Estimates from a network trained on simulations for known or invented materials:

ML-r2SCAN predicts that filled skutterudite Fe4P12Y has a lowest plasmon frequency of 21.3 eV.
ML-r2SCAN gives Zn2AgSn3Rh6 in C2221 a lowest plasmon frequency of 16.1 eV.
ML-r2SCAN gives Fe14NbZn in Cmmm a lowest plasmon frequency of 13.2 eV.
ML-r2SCAN predicts that Sc6WIn in P4/mmm has a lowest plasmon frequency of 13.4 eV.
ML-r2SCAN gives LaMnCu4Sb2As in C2/m a lowest plasmon frequency of 14.6 eV.
ML-r2SCAN gives BiPt2 in P63/mmc a lowest plasmon frequency of 13.5 eV.
ML-r2SCAN gives Ba4InZn3 in I4/mmm a lowest plasmon frequency of 8.4 eV.
ML-r2SCAN predicts that Co6Zn6Zr in Immm has a lowest plasmon frequency of 14.5 eV.
ML-r2SCAN gives AuPtZn in P63/mmc a lowest plasmon frequency of 16.2 eV.
ML-r2SCAN gives Ag4BaCa2 in Immm a lowest plasmon frequency of 7.4 eV.
ML-r2SCAN+rVV10 gives As3In2Sn in P4/mbm a lowest plasmon frequency of 14.7 eV.
ML-r2SCAN predicts that In3Mg3Zn8 in Immm has a lowest plasmon frequency of 11.9 eV.
ML-r2SCAN predicts that Ag2Al2Ca in P4/nmm has a lowest plasmon frequency of 11.0 eV.
ML-r2SCAN gives Al10Ni12Pd11Sc3 in I-4m2 a lowest plasmon frequency of 15.1 eV.
ML-r2SCAN predicts that Ag3AlZn12 in P4/mmm has a lowest plasmon frequency of 11.6 eV.
ML-r2SCAN predicts that AlAu8Mg4Sn4Zn3 in I-4m2 has a lowest plasmon frequency of 11.2 eV.